Output of a DFT surrogate for materials that may not exist (not calculations):

Q: What does ML-r²SCAN give for the (100) surface of NpBC (Cmcm)?
A: The surface energy is 2.09 J/m2.

Q: What does ML-r²SCAN give for Sc₃MgN (R3̄c)?
A: The E_f is -0.91 eV/atom.

Q: What does ML-r²SCAN give for Ti₂Ta₂O₉ (P2/m)?
A: The E_f is -3.17 eV/atom.

Q: What does ML-r²SCAN give for Ti in contact with ZrO₂, interfacial oxygen 7 nm⁻² (remark: a learned potential made the glass)?
A: The rigid work of separation is 3.94 J/m2.

Task: estimate the ML-r²SCAN result for the (103) surface of SmMn₂Sn₂ (I4/mmm).
Answer: E_vac − E_F 4.00 eV

Q: What does ML-HSE give for CaMgAl (Imma)?
A: The estimated band gap is 0.00 eV.

Q: What does ML-r2SCAN with HSE06 band edges give for a Si atom occupying an Al lattice site in YAl₃(BO₃)₄ (yttrium aluminum borate) (R32) (remark: further charges may be stable)?
A: The (+1/0) CTL above the VBM is 6.40 eV.

Q: What does ML-r2SCAN+rVV10 with HSE06 band edges give for monolayer MoS₂ in contact with Ta₂Se (remark: this method failed a lab check)?
A: The barrier height Φ_Bn is 0.15 eV.